## Sc₃TeS₂ (011) (Immm)
ML-r2SCAN results
electron work function: 3.50 eV

## amorphous Hf0.8Ni0.2O1.8 on monolayer MoSe2
ML-r2SCAN with hybrid band edges results
remark: a learned potential made the glass; this method failed a lab check
CBO (Hf₀.₈Ni₀.₂O₁.₈ minus MoSe₂): 1.76 eV

## a-Hf₀.₆₅Zr₀.₃₅Ox
ML-r2SCAN+rVV10 results
remark: a learned potential made the glass
ΔE_form: -3.71 eV atom⁻¹

## rhodium diarsenide (RhAs₂) (P2₁/c), As and Rh on each other's sites, charge: 0
ML-r2SCAN results
swap energy ΔE_swap for two nearby atoms: 4.46 eV

## Ag₂SiS₃(101̄) [P2₁/c]/Al₂O₃(0001) [R3̄c], coincidence cell 2
ML-r2SCAN+rVV10 results
remark: this method failed a lab check
W_sep: 0.77 J m⁻²

## KHg3P7 (P63/mmc)
ML-HSEsol results
electronic part of the relative permittivity (ε_el): 10.2

## Sr2SnSiN4 (P21)
ML-r2SCAN results
shear elastic modulus: 53 GPa

## Ca₄Al₆O₁₂Se (I4̄3m)
ML-r2SCAN results
conduction-band effective mass: 0.43 m_0